A fitted model's guesses

## Si0.81Al0.19O0.894N0.674 glass
ML-r²SCAN with HSE06's shift results
remark: a learned potential made the glass; this method failed a lab check
predicted Tauc gap: 5.35 eV

## Si0.62Pb0.15Al0.12B0.11O1.559N0.117 glass
ML-r²SCAN+rVV10 results
remark: a learned potential made the glass
density: 3.29 g/cm³

## NbO6Sr2Ti (space group P4/mmm, No. 123)
ML-r²SCAN+U results
predicted band gap: 0.00 eV

## Ba0.77Al0.23O1.033N0.054 glass
ML-DFT (r2SCAN) results
remark: a learned potential made the glass
static dielectric constant: 17.0

## Al3RhTi12 (space group P4/mmm, No. 123), (1 1 1) slab
ML-DFT (r2SCAN) results
surface energy: 2.10 J/m²

## β-Ga1.75In0.25O3/β-In0.5Al0.5GaO3 heterojunction, (−201) orientation, at the in-plane lattice constant of β-Al1.25Ga0.75O3
an ML model of a dielectric-dependent hybrid with spin–orbit coupling results
remark: this method failed a lab check
hole barrier from the first layer into the second: -0.28 eV

## AsSeF (space group P21/m), interstitial F
ML-r²SCAN+rVV10 with HSE06 band edges results
remark: further charges may be stable
transition level above valence band (0/-1): 0.96 eV

## As3Cs9MgTe (space group R3, No. 146)
ML-r²SCAN+rVV10 results
bulk modulus: 12.1 GPa

## AlO6Sr3Y (space group R-3c, No. 167)
ML-DFT (r2SCAN) results
hole mass: 3.16 m_e

## (SnO2)0.463(ZnO)0.317(In2O3)0.134(B2O3)0.085 glass
ML-r²SCAN+rVV10 results
remark: a learned potential made the glass
Young's modulus: 108 GPa

## HfRuZn6 (space group P4/mmm, No. 123)
ML-DFT (r2SCAN) results
shear modulus: 52 GPa

## monolayer ZrS2 on RuAl(110)
ML-r²SCAN+rVV10 results
unrelaxed work of separation: 1.99 J/m²